Estimates for ideal, clean interfaces

compound  functional  remark  W$_{sep}$ [J/m²]
Al(111)/ScB$_{2}$(10$\bar{1}$1) interface  ML-r²SCAN+rVV10  this method has passed no lab check, and failed one on pairs that react  2.32
KH(100) deposited on InP(100)  ML-r²SCAN+rVV10  -  0.98
BiTaO$_{4}$(010) deposited on WS$_{2}$(0001)  ML-r²SCAN+rVV10  -  0.27
Zr$_{2}$Ni(101) deposited on ZrNi$_{3}$(10$\bar{1}$0)  ML-r²SCAN+rVV10  -  4.12
YPt$_{3}$(100) deposited on BaSnO$_{3}$(100)  ML-r²SCAN+rVV10  this method failed a lab check: work of separation  3.24
P6/mmm ThIr5(11-21) on R-3c Ga2O3(10-11)  ML-r²SCAN+rVV10  this method failed a lab check: work of separation  2.47
P6/mmm Li3N(10-10) on P42/nmc HfO2(101)  ML-r²SCAN+rVV10  -  0.83
InSb(110) deposited on CaTe(100)  ML-r²SCAN+rVV10  -  0.39
Ca(111)/HfSi$_{2}$(111) interface  ML-r²SCAN+rVV10  this method has passed no lab check, and failed one on pairs that react  2.29
C2/m Zn2V2O7(110) on P41212 TeO2(110)  ML-r²SCAN+rVV10  -  0.72
Pm-3m SmRh(100) on P6/mmm TaB2(10-12)  ML-r²SCAN+rVV10  -  4.35
Im-3m K(100) on Pm-3m Ti3AlC(100)  ML-r²SCAN+rVV10  -  0.64
NbIr(100) deposited on Si(100)  ML-r²SCAN+rVV10  this method failed a lab check: work of separation  4.33
Pnma Cr3C(010) on P63/mmc Ti3Al(0001)  ML-r²SCAN+rVV10  -  5.36
LaTaO$_{4}$(100) deposited on Bi$_{2}$SiO$_{5}$(110)  ML-r²SCAN+rVV10  -  1.63
BaF$_{2}$(110) deposited on MnS(100)  ML-r²SCAN+rVV10  -  0.59
BaMg$_{2}$Sb$_{2}$(10$\bar{1}$1) deposited on FeSe$_{2}$(010)  ML-r²SCAN+rVV10  -  0.6
Pd$_{7}$Se$_{4}$(010) deposited on Si(111)  ML-r²SCAN+rVV10  this method failed a lab check: work of separation  2.63
tetragonal ZrO$_{2}$(101) deposited on hexagonal BN(0001)  ML-r²SCAN+rVV10  -  0.36
AgAlTe$_{2}$(101) deposited on MgSb$_{2}$O$_{6}$(001)  ML-r²SCAN+rVV10  -  1.62
Al(001)/RuO$_{2}$(110) interface  ML-r²SCAN+rVV10  this method has passed no lab check, and failed one on pairs that react  3.83
PdTe(0001) deposited on Pd(100)  ML-r²SCAN+rVV10  -  2.63
Ru(0001) deposited on LaSn$_{3}$(111)  ML-r²SCAN+rVV10  -  3.04
NbGe$_{2}$(10$\bar{1}$0) deposited on CuAlSe$_{2}$(110)  ML-r²SCAN+rVV10  this method failed a lab check: work of separation  1.41